These calculated values have been blurred a little, so none is exact

With approximate HSE06, we obtain for the Sr_La-H_i complex in rhombohedral LaAlO3 a binding energy (positive if they attract) (between neutral defects) of 5.07 eV.
With approximate HSE06, we obtain for Pt_i migration in GeO2 in P42/mnm, no. 136 (rutile, doubly positive) a migration barrier (along [0 0 1]) of 1.57 eV.
Calculations on the Be_Al-Te_As complex in AlAs with approximate HSE06 yield a binding energy (positive if they attract) (between neutral defects) of 2.61 eV.
With approximate HSE06, we obtain for Cl on O's site next to F on O's site in α-Al2O3 in R-3c (remark: a lower state of Cl_O–F_O(+3) may be missing) a transition level above valence band (+3/+2) of 0.16 eV.
Calculations on C_i migration in InP (net charge 0, unpaired electrons: 2) with approximate r2SCAN (remark: If the spin changes on the way, to 0 unpaired electrons, the barrier in r2SCAN could be as low as 1.05 eV; If the spin changes on the way, to 0 unpaired electrons, the barrier in HSE06 could be as low as 1.12 eV) yield a migration barrier (in all three dimensions) of 1.55 eV.
With approximate HSE06, we obtain for the La_Zr-La_Zr complex in ordered Hf0.5Zr0.5O2 in Pc, no. 7 (long-range-ordered alloy) (remark: La_Zr–La_Zr(0) has rearranged away from the named sites; the host may rearrange around La_Zr–La_Zr(0)) a binding energy (positive if they attract) (La_Zr(0) + La_Zr(0) → La_Zr–La_Zr(0)) of 0.61 eV.
With approximate HSE06, we obtain for a vacancy of Zn next to interstitial H in InGaZnO4 in P2/m (an ordered alloy) (remark: the host may rearrange around v_Zn(0)) a binding energy (positive if they attract) (between neutral defects) of 3.58 eV.
Calculations on the C_Ga-v_Ga complex in GaN with approximate HSE06 yield a transition level above valence band (0/-1) of 1.43 eV.
Calculations on the point defect O_N in Si2N2O in Cmc21, no. 36 with approximate HSE06 yield a transition level above valence band (+1/-1) of 5.05 eV.
Calculations on the Zn_Si-Ni_i complex in Si with approximate HSE06 yield a binding energy (positive if they attract) (Fermi level at mid-gap) of 0.66 eV.
Calculations on Nb on Ti's site next to a vacancy of Sr in tetragonal SrTiO3 in I4/mcm with approximate HSE06 (remark: sensitive to the host's soft mode; the perfect host can distort, which the reference lacks; the host may rearrange around Nb_Ti–v_Sr(+2); a lower state of Nb_Ti–v_Sr(+2) may be missing) yield a transition level above valence band (+2/-1) of 0.68 eV.
With approximate HSE06, we obtain for the Sn_Si-Na_i complex in α-quartz SiO2 a transition level above valence band (+1/0) of 5.18 eV.
Calculations on the N_O-H_i complex in monoclinic HfO2 in P21/c, no. 14 with approximate HSE06 (remark: the host may rearrange around N_O–H_i(+6); N_O–H_i(+6) may not be converged; the host may rearrange around N_O–H_i(+5); N_O–H_i(+5) may not be converged) yield a transition level above valence band (+6/+5) of 0.3 eV.
With approximate HSE06, we obtain for the B_Ge-v_Ge complex in zinc-blende Si0.5Ge0.5 (long-range-ordered alloy) (remark: B_Ge–v_Ge(-2) can rearrange into a lower defect; v_Ge(-3) can rearrange into a lower defect) a binding energy (positive if they attract) (Fermi level at the conduction band's bottom) of -0.32 eV.
With approximate HSE06, we obtain for La on Hf's site next to N on O's site in HfSiO4 in I41/amd (remark: La_Hf–N_O(+1) has rearranged away from the named sites; the host may rearrange around La_Hf–N_O(+1); the host may rearrange around La_Hf–N_O(+3)) a transition level above valence band (+3/+1) of 1.63 eV.
Calculations on the Ge_Al-Si_Al complex in AlN with approximate HSE06 yield a binding energy (positive if they attract) (Ge_Al(-1) + Si_Al(+1) → Ge_Al–Si_Al(0)) of 0.74 eV.